* LiGaGe$_2$N$_4$ (I$\bar{4}$2m), temperature: 300: ML-r2SCAN+rVV10 isotopically pure average lattice thermal conductivity at 300 K (r2SCAN, BTE) 99 W m⁻¹ K⁻¹
* calcium molybdenum nitride Ca$_3$MoN$_4$ (I$\bar{4}$2m), temperature: 300: ML-DFT (r2SCAN) isotopically pure average lattice thermal conductivity at 300 K (r2SCAN, BTE) 13.6 W m⁻¹ K⁻¹
* Sr2TeO5 (Cmcm), at 300 K: ML-DFT (r2SCAN) lattice contribution to thermal conductivity in the isotopically pure limit 2.68 W m⁻¹ K⁻¹
* calcium strontium fluoride CaSr$_2$F$_6$ (C2/m), at 300 K: ML-DFT (r2SCAN) lattice contribution to thermal conductivity in the isotopically pure limit 2.72 W m⁻¹ K⁻¹
* ScAsO (Pnma), temperature: 300: ML-DFT (r2SCAN) isotopically pure average lattice thermal conductivity at 300 K (r2SCAN, BTE) 5.0 W m⁻¹ K⁻¹
* magnesium aluminum gallium sulfide MgAlGaS$_4$ (I$\bar{4}$), at 300 K: ML-DFT (r2SCAN) lattice contribution to thermal conductivity in the isotopically pure limit 11.5 W m⁻¹ K⁻¹
* vanadium iridium germanide VIrGe (F$\bar{4}$3m): ML-r2SCAN+D4 isotopically pure average lattice thermal conductivity at 300 K (r2SCAN, BTE) 34 W m⁻¹ K⁻¹
* calcium zinc titanium oxide CaZnTi$_2$O$_6$ (C2/c), at 300 K: ML-DFT (r2SCAN) lattice contribution to thermal conductivity in the isotopically pure limit 3.4 W m⁻¹ K⁻¹
* Na$_6$Pu$_3$V$_{12}$In$_2$Ag$_6$Se$_{28}$ (C2/c): ML-r2SCAN+rVV10 isotopically pure average lattice thermal conductivity at 300 K (r2SCAN, BTE) 0.80 W m⁻¹ K⁻¹
* YLi₂RbP₂ (P3̄m1), at T = 300 K: ML-DFT (r2SCAN) lattice contribution to thermal conductivity in the isotopically pure limit 3.5 W m⁻¹ K⁻¹
* cadmium manganese selenide CdMnSe$_2$ (P$\bar{4}$m2), temperature: 300: ML-DFT (r2SCAN) isotopically pure average lattice thermal conductivity at 300 K (r2SCAN, BTE) 7.0 W m⁻¹ K⁻¹
* Cu2ZnGeTe2Se2 (C2): ML-r2SCAN+rVV10 isotopically pure average lattice thermal conductivity at 300 K (r2SCAN, BTE) 6.7 W m⁻¹ K⁻¹
* intermetallic TiVRhAl (F$\bar{4}$3m), at 300 K: ML-DFT (r2SCAN) lattice contribution to thermal conductivity in the isotopically pure limit 19.3 W m⁻¹ K⁻¹
* RbIn5S7 (P21/m): ML-r2SCAN+rVV10 isotopically pure average lattice thermal conductivity at 300 K (r2SCAN, BTE) 0.77 W m⁻¹ K⁻¹
* ordered NdAlTe$_{0.375}$S$_{2.625}$ (R3c), temperature: 300: ML-DFT (r2SCAN) isotopically pure average lattice thermal conductivity at 300 K (r2SCAN, BTE) 0.64 W m⁻¹ K⁻¹
* YSI (Pmmn), at 300 K: ML-r2SCAN+rVV10 lattice contribution to thermal conductivity in the isotopically pure limit 2.68 W m⁻¹ K⁻¹
* PtGa$_2$SiS$_6$ (P$\bar{4}$), at 300 K: ML-r2SCAN+rVV10 lattice contribution to thermal conductivity in the isotopically pure limit 9.2 W m⁻¹ K⁻¹
* YScCS (P6$_3$mc), at 300 K: ML-DFT (r2SCAN) lattice contribution to thermal conductivity in the isotopically pure limit 12.6 W m⁻¹ K⁻¹
* NiMg$_3$(CO$_3$)$_4$ (R32), at 300 K: ML-DFT (r2SCAN) lattice contribution to thermal conductivity in the isotopically pure limit 7.7 W m⁻¹ K⁻¹
* LaAs7O19 (P1), temperature: 300: ML-DFT (r2SCAN) isotopically pure average lattice thermal conductivity at 300 K (r2SCAN, BTE) 2.93 W m⁻¹ K⁻¹
* KRbSb₂Pb₃S₁₀ (P2₁), at T = 300 K: ML-r2SCAN+rVV10 lattice contribution to thermal conductivity in the isotopically pure limit 0.43 W m⁻¹ K⁻¹
* Ce$_2$O$_2$(SiO$_3$) (Cm), at 300 K: ML-DFT (r2SCAN) lattice contribution to thermal conductivity in the isotopically pure limit 2.27 W m⁻¹ K⁻¹
* Sr3Te2Se (P-3m1), at 300 K: ML-r2SCAN+rVV10 lattice contribution to thermal conductivity in the isotopically pure limit 6.8 W m⁻¹ K⁻¹
* In2HgPbSe3S2 (R3), temperature: 300: ML-r2SCAN+rVV10 isotopically pure average lattice thermal conductivity at 300 K (r2SCAN, BTE) 0.50 W m⁻¹ K⁻¹
* lithium gallium oxide LiGaO$_2$ (R$\bar{3}$m), at 300 K: ML-DFT (r2SCAN) lattice contribution to thermal conductivity in the isotopically pure limit 10.8 W m⁻¹ K⁻¹
* strontium lutetium indium oxide Sr$_2$LuInO$_5$ (Cmc2$_1$), at 300 K: ML-DFT (r2SCAN) lattice contribution to thermal conductivity in the isotopically pure limit 3.8 W m⁻¹ K⁻¹
* potassium lanthanum magnesium telluride KLaMgTe$_3$ (Cmcm), at 300 K: ML-r2SCAN+rVV10 lattice contribution to thermal conductivity in the isotopically pure limit 0.88 W m⁻¹ K⁻¹
* ScAl7Si4Ni4F48 (R-3), temperature: 300: ML-DFT (r2SCAN) isotopically pure average lattice thermal conductivity at 300 K (r2SCAN, BTE) 4.2 W m⁻¹ K⁻¹
* Cs$_{15}$RbTl$_2$Pt$_7$F$_{46}$ (P$\bar{3}$m1), at 300 K: ML-DFT (r2SCAN) lattice contribution to thermal conductivity in the isotopically pure limit 0.44 W m⁻¹ K⁻¹
* RbNaIn$_2$As$_2$O (Pmc2$_1$), at 300 K: ML-DFT (r2SCAN) lattice contribution to thermal conductivity in the isotopically pure limit 1.96 W m⁻¹ K⁻¹
* CePS$_4$ (P2$_1$/m), at 300 K: ML-r2SCAN+rVV10 lattice contribution to thermal conductivity in the isotopically pure limit 1.91 W m⁻¹ K⁻¹
* Sc$_4$Mn$_2$Ga$_2$Ni$_4$O$_{17}$ (P2$_1$/c), at 300 K: ML-r2SCAN+U lattice contribution to thermal conductivity in the isotopically pure limit 4.9 W m⁻¹ K⁻¹